Machine-learned estimates follow: all values approximate what the named method would give, and none is a calculation or measurement. Some random noise has been added.

ML-predicted r2SCAN puts the interfacial segregation energy (energy at the preferred interface site, taking the semiconductor interior as zero) for substitutional Zn at the boundary between silicon(111) and a film of yttrium monotelluride (remark: an idealized interface) at -1.9 eV.
For nickel(001) on Ta-terminated ε-TaN-structured tantalum nitride (0001) with 1.1e15 Ti atoms per square centimetre between them (remark: not checked against measurements), the ML-predicted r2SCAN relaxed work of separation is 4.6 J m-2.
Q: What is the ML-predicted HSE06 binding energy Eb (neutral defects, positive if bound) for the Sn(B)-P(As) associate in cubic boron arsenide? A: 0.7 eV.
In the ML-predicted HSE06 description of the palladium-zirconium pair (Pd_i–Zr_i) in quartz (SiO2) (P3_221), the complex binding energy (positive if bound) for neutral defects is 3.19 eV.
Question: For an interface between Ru2Si and SiGe(110) containing a single Fe interstitial (remark: an idealized interface), what is the segregation energy (energy change on moving the dopant from inside the semiconductor to its most stable interface site) in ML-predicted r2SCAN? Answer: -1.6 eV.
ML-predicted r2SCAN+rVV10 puts the relaxed film-substrate work of separation for osmium(0001) on vanadium monoboride (111) with 4.8 Mg atoms per square nanometre trapped beneath the film (remark: this method has passed no lab check, and failed one on pairs that react) at about 2.4 J m-2.
The E_b for neutral pair from neutral constituents (positive if bound) that ML-predicted HSE06 assigns to a substitutional Be atom complexed with interstitial vanadium in Si-I is 2.74 eV.
According to ML-predicted r2SCAN, the interface segregation energy for a single Cl interstitial sitting between the nickel germanide film and the silicon(111) surface (remark: an idealized interface) equals about -2.5 eV.
Property: association energy for neutral defects (positive means attraction); system: the La-Cu pair (La_Ge–Cu_i) in germanium (Ge); ML-predicted HSE06 value: 2.1 eV.
Next is the Ti–Se complex (Tiᵢ–Se_N) in BN (F-43m), where ML-predicted HSE06 puts the binding energy Eb (neutral pair from neutral constituents, positive if bound) at 1.0 eV.
Question: For a vacant site bordered by four S in substitutional positions in diamond-cubic Ge (Fd-3m) with an interstitial Cl atom attached, what is the trap binding energy (last interstitial only, all species neutral, positive if trapped) in ML-predicted HSE06? Answer: 2.3 eV.
Density functional theory with ML-predicted r2SCAN puts the interfacial segregation energy (energy at the preferred interface site, taking the semiconductor interior as zero) for the gallium/germanium(100) heterointerface hosting an extra Nb atom between lattice sites (remark: an idealized interface) at -2.9 eV.
Property: pairing energy (positive means attraction) for neutral defects; system: As on F's site next to Be on Ca's site in CaF2 (Fm-3m); ML-predicted HSE06 value: 2.2 eV.
